{"compound": "BaSr3B8S16", "space_group": "P222", "system": "neutral S vacancy, S-rich", "method": "ML-r2SCAN", "defect formation energy [eV]": 2.85}
{"compound": "ScNiBa₂AsO₃", "space_group": "P4/nmm", "system": "neutral point defect v_{O}, oxygen-rich environment", "method": "ML-r2SCAN", "defect formation energy [eV]": 5.92}
{"compound": "barium tellurate", "space_group": "P2₁/c", "system": "neutral point defect v_{O}, oxygen-rich environment", "method": "ML-r2SCAN", "defect formation energy [eV]": 1.94}
{"compound": "RhTiGe", "space_group": "F4̄3m", "system": "neutral point defect v_{Ge}, germanium-rich environment", "method": "ML-r2SCAN", "defect formation energy [eV]": 2.50}
{"compound": "BaCr₂O₉P₂", "space_group": "C2", "system": "neutral point defect v_{Ba}, barium-rich environment", "method": "ML-r2SCAN+U", "defect formation energy [eV]": 9.10}
{"compound": "Sc₅AuSe₄", "space_group": "I4/m", "system": "neutral point defect v_{Au}, gold-rich environment", "method": "ML-r2SCAN", "defect formation energy [eV]": 1.96}
{"compound": "Cr₄Hf₂Si₅", "space_group": "Ibam", "system": "neutral point defect v_{Si}, silicon-rich environment", "method": "ML-r2SCAN", "defect formation energy [eV]": 1.86}
{"compound": "Al2Te2O", "space_group": "Imm2", "system": "neutral Al vacancy, Al-rich", "method": "ML-r2SCAN+rVV10", "defect formation energy [eV]": 4.48}
{"compound": "Al₃Fe₄B₂", "space_group": "P4/mmm", "system": "neutral point defect v_{Al}, aluminum-rich environment", "method": "ML-r2SCAN", "defect formation energy [eV]": 2.35}
{"compound": "AuRu₂Nb₃", "space_group": "P4/mmm", "system": "neutral point defect v_{Ru}, ruthenium-rich environment", "method": "ML-r2SCAN", "defect formation energy [eV]": 2.09}
{"compound": "C₄H₁₀BrNO", "space_group": "P2₁/c", "system": "neutral point defect v_{H}, hydrogen-rich environment", "method": "ML-r2SCAN", "defect formation energy [eV]": 1.82}
{"compound": "Y2IrPdIn4", "space_group": "Amm2", "system": "neutral Y vacancy, Y-rich", "method": "ML-r2SCAN", "defect formation energy [eV]": 3.08}
{"compound": "LuZn2In", "space_group": "Fm-3m", "system": "neutral Zn vacancy, Zn-rich", "method": "ML-r2SCAN", "defect formation energy [eV]": 0.08}
{"compound": "SrGd2HfO6", "space_group": "Cmc21", "system": "neutral Hf vacancy, Hf-rich", "method": "ML-r2SCAN", "defect formation energy [eV]": 15.49}
{"compound": "Zn2TaN3", "space_group": "Cmc21", "system": "neutral N vacancy, N-rich", "method": "ML-r2SCAN", "defect formation energy [eV]": 3.37}
{"compound": "Al2Ag14GeBi3S20", "space_group": "P4/mmm", "system": "neutral Ag vacancy, Ag-rich", "method": "ML-r2SCAN+rVV10", "defect formation energy [eV]": 0.65}